Surrogate-model predictions

He migration by the interstitial mechanism in CoSi2 (space group Fm-3m) (fluorite-type) was studied in ML-DFT-r2SCAN, where its migration barrier equals 0.28 eV.
Within surrogate DFT-HSE06, the W(i)–H(i) pair in 2H-tungsten(IV) sulfide (remark: shallow levels aren't counted) is found to have a (+1/−1) defect level above the top of the valence band of 1.31 eV.
Within ML-predicted DFT-HSE06, the Ni(i)–Vac(Al) pair in aluminium arsenide is found to have an E_bind for (Vac(Al)–Ni(i))^{-2} from Vac(Al)^{-2} + Ni(i)^{0} (isolated defects minus complex) of 1.25 eV.
The Cu(Zn)–C(Zn) pair in zinc monoxide was studied in ML-estimated DFT-HSE06 (remark: shallow levels aren't counted), where its (+1/0) defect level above the top of the valence band equals 2.44 eV.
Within surrogate DFT-HSE06, the Mg(Ti)–Be(Sr) pair in tetragonal strontium titanium trioxide is found to have an E_bind for (Be(Sr)–Mg(Ti))^{-2} from Be(Sr)^{0} + Mg(Ti)^{-2} (isolated defects minus complex) of 0.12 eV.
Within ML-estimated DFT-HSE06, a defect pair of vanadium at an interstitial site and a Ca atom occupying a Hf lattice site in monoclinic hafnium(IV) oxide (remark: shallow levels aren't counted) is found to have a (−1/−2) defect level above the top of the valence band of 4.55 eV.
The Cr(i)–Vac(Ge) pair in germanium was studied in ML-DFT-HSE06 (remark: shallow levels aren't counted), where its (0/−1) defect level above the top of the valence band equals 0.18 eV.
The C(i)–Vac(O) pair in hexagonal lanthanum sesquioxide (space group #164) was studied in ML-DFT-HSE06, where its E_bind for (Vac(O)–C(i))^{0} from Vac(O)^{+2} + C(i)^{-2} (isolated defects minus complex) equals 2.33 eV.
Ag on B's site next to Ta on B's site in h-BN (space group P63/mmc) was studied in estimated DFT-HSE06, where its E_bind for neutral defects (isolated defects minus complex) equals 4.86 eV.
Within ML-DFT-HSE06, a defect pair of vanadium at an interstitial site and Cr at an interstitial site in alpha-quartz silicon(IV) oxide (space group #154) is found to have an E_bind for (Cr(i)–vanadium(i))^{-1} from Cr(i)^{0} + vanadium(i)^{-1} (isolated defects minus complex) of 1.36 eV.
The Cr(i)–Si(C) pair in cubic diamond (carbon) was studied in ML-DFT-HSE06 (remark: shallow levels aren't counted), where its (+1/0) defect level above the top of the valence band equals 3.65 eV.
Fe migration by the interstitial mechanism in GeO2 (space group P3121) (α-quartz, charge +1) was studied in ML-predicted DFT-r2SCAN, where its migration barrier equals 0.22 eV.
The O(i)–N(i) pair in β-trisilicon tetranitride was studied in estimated DFT-HSE06 (remark: shallow levels aren't counted), where its (+1/0) defect level above the top of the valence band equals 1.54 eV.
N(i) migration in β-gallium sesquioxide (3- charge state) was studied in ML-DFT-r2SCAN, where its migration barrier equals 1.4 eV.
The Ga(Zr)–Ca(Zr) pair in monoclinic ordered Hf0.5Zr0.5O2 (space group #7) (ordered alloy) was studied in estimated DFT-HSE06 (remark: shallow levels aren't counted), where its (0/−1) defect level below the bottom of the conduction band equals 4.61 eV.
Within surrogate DFT-HSE06, the Vac(Sn)–Zr(Sn) pair in rutile tin(IV) oxide (space group #136) is found to have an E_bind for (Zr(Sn)–Vac(Sn))^{+1} from Zr(Sn)^{+1} + Vac(Sn)^{0} (isolated defects minus complex) of 1.81 eV.
Co(i) migration in corundum aluminum(III) oxide (2+ charge state) was studied in ML-DFT-r2SCAN, where its migration barrier equals 3.19 eV.
The O(i)–F(i) pair in monoclinic zirconium(IV) oxide (space group #14) was studied in estimated DFT-HSE06 (remark: shallow levels aren't counted), where its (−1/−3) defect level above the top of the valence band equals 2.6 eV.
Within ML-predicted DFT-r2SCAN, Se(i) migration in anatase titanium(IV) oxide (6+ charge state) is found to have a migration barrier of 2.31 eV.
Within ML-predicted DFT-r2SCAN, Nb migration by the vacancy mechanism in ZnS (space group F-43m) (zinc-blende, on Zn's site, paired with a vacancy of Zn, charge +1) is found to have a migration barrier of 1.78 eV.
The Vac(N)–Vac(N) pair in sinoite (disilicon dinitride oxide) was studied in ML-estimated DFT-HSE06 (remark: shallow levels aren't counted), where its (0/−1) defect level above the top of the valence band equals 3.83 eV.
Within ML-predicted DFT-HSE06, the P(Ge)–Bi(Si) pair in zinc-blende Si0.5Ge0.5 (ordered alloy) (remark: shallow levels aren't counted) is found to have a (+2/0) defect level above the top of the valence band of 0.43 eV.
Within surrogate DFT-HSE06, the Na(i)–Ge(Sc) pair in cubic scandium sesquioxide is found to have an E_bind for (Ge(Sc)–Na(i))^{-2} from Ge(Sc)^{-3} + Na(i)^{+1} (isolated defects minus complex) of 1.52 eV.
Within estimated DFT-HSE06, a defect pair of vanadium at an interstitial site and substitutional Ge in elemental silicon is found to have an E_bind for E_F = E_v + E_g/2 (isolated defects minus complex) of 0.06 eV.
Zr(i) migration in orthorhombic yttrium(III) fluoride (4+ charge state) was studied in ML-predicted DFT-HSE06, where its migration barrier equals 2.33 eV.
Within ML-DFT-HSE06, the I(O)–B(Be) pair in wurtzite beryllium monoxide (space group #186) (remark: shallow levels aren't counted) is found to have a (+2/0) defect level above the top of the valence band of 5.93 eV.
Diffusion of Ir-site Zn via Ir vacancies in iridium was studied in ML-DFT-r2SCAN, where its migration barrier equals 2.32 eV.
Nb on Ga's site next to Zn on Ga's site in zinc-blende GaAs (space group F-43m) was studied in estimated DFT-HSE06, where its E_bind for p-type limit, E_F = E_v (isolated defects minus complex) equals 0.57 eV.
Within ML-DFT-r2SCAN, diffusion of C-site Cr via C vacancies in rock-salt tantalum(IV) carbide is found to have a migration barrier of 4.33 eV.
Ru migration by the interstitial mechanism in InP (space group F-43m) (zinc-blende, charge +1) was studied in ML-predicted DFT-r2SCAN, where its migration barrier equals 0.84 eV.
The Zn(Si)–P(Si) pair in 4H-carborundum (space group #186) was studied in ML-predicted DFT-HSE06 (remark: shallow levels aren't counted), where its (0/−1) defect level above the top of the valence band equals 0.68 eV.
A vacancy of Ga next to interstitial vanadium (V, which isn't a vacancy) in InGaZnO4 (space group P2/m) (an ordered alloy) was studied in ML-predicted DFT-HSE06 (remark: shallow levels aren't counted), where its (0/−1) defect level above the top of the valence band equals 2.49 eV.